All results below come from a machine-learned surrogate that estimates what the named method would give; none is a calculation or measurement. Some random noise has been added.

With the ML-predicted HSE06 functional, the pair binding strength (energy by which the neutral pair lies below its separate neutral constituents) for the nearest-neighbour pair of Cu at an interstitial site and a single O interstitial in Ge (Fd-3m) works out to 0.75 eV.
Within ML-predicted HSE06, the binding energy (energy released when two neutral defects form a neutral pair) for interstitial Au and Hf on a host lattice site on neighbouring sites in Ge (Fd-3m) comes to about 2.84 eV.
The dopant segregation energy (best interface site relative to the semiconductor interior, negative if the interface is preferred) obtained with ML-predicted r2SCAN for substitutional As on the Si site in the interfacial region of TaV2/Si(110) (remark: an idealized interface) is about -1.2 eV.
The ML-predicted r2SCAN number for the interface segregation energy (lowest-energy interface site minus semiconductor bulk site) of Al at an interstitial site at the plane of contact between Cr3Ge (A15) and SiGe(001) (remark: an idealized interface) is -3.12 eV.
ML-predicted HSE06 binding energy for a single H atom replacing Si paired with O at an interstitial site at nearest-neighbour distance in SiGe (F-43m) (remark: all defects neutral): 1.3 eV.
[ML-predicted r2SCAN] The relaxed adhesion energy (work per area to split the interface, minimized over which surface keeps the impurity) for the Ag(111)-on-HfO2(111) (baddeleyite structure) interface carrying C at 3/4 monolayer coverage (remark: not checked against measurements) is 0.50 J/m2.
Checked the ML-predicted HSE06 neutral binding energy (referenced to the two isolated neutral defects, positive if pairing is favoured) for the nearest-neighbour configuration of interstitial Zr and substitutional Ga on the Si site in SiGe, ordered as zinc blende (the real alloy is random) and got about 1.32 eV.
When an interface between Ru and SiGe(110) containing an interstitial Pt atom (remark: an idealized interface) is treated with ML-predicted r2SCAN, the interfacial segregation energy is about -1.8 eV.
